Estimates, from a fitted model

# ML-estimated band gap [eV]; ML-estimated static dielectric constant; ML-estimated bulk modulus [GPa]; ML-estimated mean atomic volume [Å³]
GeS1.82Se0.18: 3.0, 7.7, 19.7, 25
Ag3 Se3 Y1: 1.1, 15.5, 55, 23
Ga1 K1 S2: 3.7, 8.5, 31.5, 25
Be1 Cd3 Se4: 2.3, 9.6, 61, 25
Se0.75S0.25: 2.0, 9.5, 13.8, 27
Lu0.6Nd0.4VO4: 3.6, 11.2, 129, 13.6
Mo0.9Ge0.1S0.62O1.38: 1.6, 12.6, 125, 13.8
Pb0.9Ag0.1Se: 0.39, 123, 48.7, 28
Ag2 Cs4 O6 Te1: 2.4, 9.0, 31.3, 23
Sr2P0.02IN0.98: 2.3, 13.4, 47.2, 27
Y3Sn2.76Ge0.24Te7: 0.56, 44.5, 40.0, 31
Bi3 O4 Rb2 Se3 Tl3: 1.2, 45.6, 32.9, 25
In0.68Ga0.32As: 0.60, 14.6, 63, 26
Sr0.04Ca0.96Li4O3: 6.7, 10.5, 85, 9.8
Cs2 S8 Sn2 Zn3: 3.0, 8.4, 23.7, 28
Ba1 Fe1 P1 Sb2 Sr2: 0.32, 19.0, 41.5, 31